Estimated by a model fitted to DFT

compound  method  remark  work of separation [J/m²]
hexagonal AuSn(10-11) grown on cubic NbC(100)  ML-estimated r²SCAN+rVV10  -  1.61
hexagonal WC(11-20) grown on hexagonal Pd2Ge(10-10)  ML-estimated r²SCAN+rVV10  -  3.58
Pd(111) on Si-ended W5Si3(110)  ML-estimated r²SCAN+rVV10  this method has passed no lab check, and failed one on pairs that react  4.22
CsCl-type TbZn(110) grown on tetragonal Ag4SiO4(111)  ML-estimated r²SCAN+rVV10  this method failed a lab check: work of separation  3.25
Fm-3m Cs2PtCl6(100) on I-42d AgInSe2(110)  ML-estimated r²SCAN+rVV10  -  0.17
orthorhombic BaZnOS(110) grown on SiC(110) (F-43m)  ML-estimated r²SCAN+rVV10  -  3.14
Ni(001) on MgB2(10−11)  ML-estimated r²SCAN+rVV10  this method has passed no lab check, and failed one on pairs that react  4.25
tetragonal TeO2(110) grown on orthorhombic K2Se3(110)  ML-estimated r²SCAN+rVV10  -  0.81
hexagonal Pt2Si3(0001) grown on hexagonal InN(10-10)  ML-estimated r²SCAN+rVV10  this method failed a lab check: work of separation  2.52
cubic Fe(110) grown on rhombohedral IrF3(10-14)  ML-estimated r²SCAN+rVV10  this method failed a lab check: work of separation  3.17
Ce(001) on TaN-ended TaN(10−11) (tungsten carbide structure)  ML-estimated r²SCAN+rVV10  this method has passed no lab check, and failed one on pairs that react  3.44
C49 ZrSi2(010) grown on α-Ti3AlC2(0001)  ML-estimated r²SCAN+rVV10  -  5.2
L12 CuAu3(100) grown on tetragonal Sr2Nb5O9(001)  ML-estimated r²SCAN+rVV10  -  1.57
tetragonal BaNb4O6(001) grown on rock-salt PaAs(100)  ML-estimated r²SCAN+rVV10  -  2.18
trigonal MgAl2C2(0001) grown on trigonal CaIr2P2(0001)  ML-estimated r²SCAN+rVV10  -  1.85
tetragonal WO3(001) grown on rhombohedral Bi2Te3(0001)  ML-estimated r²SCAN+rVV10  -  0.23